Surrogate-model predictions

compound & theory & remark & result \\
\hline
I4/m Ta₄N₅(001) deposited on Imm2 SrSi₆N₈(100) & ML-r²SCAN+rVV10 & this method failed a lab check: work of separation & work of separation per unit area 2.37 J m-2 \\
Al₃Sc(111) in contact with scheelite-structured SrMoO₄(001) & ML-r²SCAN+rVV10 & this method failed a lab check: a work of adhesion's change between two substrates & interface separation energy 0.9 J m-2 \\
P4̄m2 AlGaAs₂(100) [zincblende (110)] deposited on I4̄2m Cu₂CdSnS₄(001) & ML-r²SCAN+rVV10 & - & work of separation per unit area 0.54 J m-2 \\
P-4m2 CdZnTe2(100) [zincblende (110)] on R-3m CuAlO2(01-12) & ML-r²SCAN+rVV10 & - & work of separation per unit area 0.37 J m-2 \\
Pm3̄n Nb₃Ge(110) deposited on Im3̄m Ta(110) & ML-r²SCAN+rVV10 & - & work of separation per unit area 4.29 J m-2 \\
Cmcm SnSe(010) deposited on F4̄3m HoNiSb(110) & ML-r²SCAN+rVV10 & - & work of separation per unit area 1.11 J m-2 \\
Fm3̄m TbAs(100) deposited on Pnma SrHfO₃(101) & ML-r²SCAN+rVV10 & this method failed a lab check: work of separation & work of separation per unit area 1.66 J m-2 \\
P6₃/mmc Tl(101̄0) deposited on Ibam Ti₆Ge₅(110) & ML-r²SCAN+rVV10 & - & work of separation per unit area 1.48 J m-2 \\